# Surrogate-model predictions for known or invented materials (not simulated directly)

Nb5Ga2Si2 (Cmce), (201) surface / ML-r²SCAN / work function 4.4 eV
Nb3SBr7 (#156), Se_Br / ML-HSE06 (remark: further charges may be stable) / transition level above valence band (0/-1) 1.0 eV
TaVP3 (Cmcm), (101) surface / ML-r²SCAN / work function 4.8 eV
Nb2C3Si (P63/mmc), (10-10) surface / ML-r²SCAN / surface energy 1.9 J/m²
NbV3Se2Te6 (#25) / ML-r2SCAN+rVV10 / bulk modulus 35 GPa
Ti2Co2O7 (#15), neutral V_O, oxygen chemical potential at its upper limit / ML-r2SCAN+U / formation energy 2.7 eV
Rh(001) bonded to baddeleyite-structured ZrO2(001) / ML-r2SCAN+rVV10 with HSE06 band edges / electron barrier 1.8 eV
ReTe2 (rhenium ditelluride) (#2), Ni_i / an ML model of the study of a defect (r2SCAN+rVV10, against HSE06's band edges) (remark: further charges may be stable) / defect's formation energy in mid-gap, under the growth that favours it 1.3 eV